a-InS (atomic ratio In:S = 12:88) / ML-r2SCAN with HSE06's shift (remark: a learned potential made the glass; this method failed a lab check) / estimated Tauc gap: 2.04 eV
a-Sn–Mg–Nb–O (17 at.% Sn, 10.3 at.% Mg, 8.1 at.% Nb and 64.6 at.% O) / ML-r2SCAN with HSE06's shift (remark: a learned potential made the glass; this method failed a lab check) / estimated Tauc gap: 3.73 eV
amorphous La52Zr48 oxynitride with 30% N / ML-r2SCAN with HSE06's shift (remark: a learned potential made the glass; this method failed a lab check) / estimated Tauc gap: 3.32 eV
a-In–Mg–O (29.4 at.% In, 13.2 at.% Mg and 57.4 at.% O) / ML-r2SCAN with HSE06's shift (remark: a learned potential made the glass; this method failed a lab check) / estimated Tauc gap: 2.32 eV
amorphous Al71Ta25Si4 oxide / ML-r2SCAN with HSE06's shift (remark: a learned potential made the glass; this method failed a lab check) / estimated Tauc gap: 5.05 eV
a-Al35.2Y4.8O60 / ML-r2SCAN with HSE06's shift (remark: a learned potential made the glass; this method failed a lab check) / estimated Tauc gap: 5.79 eV
amorphous N86Hf14 oxide / ML-r2SCAN with HSE06's shift (remark: a learned potential made the glass; this method failed a lab check) / estimated Tauc gap: 4.42 eV
a-Si28.8B3.4Y2.1O65.8 / ML-r2SCAN with HSE06's shift (remark: a learned potential made the glass; this method failed a lab check) / estimated Tauc gap: 7.10 eV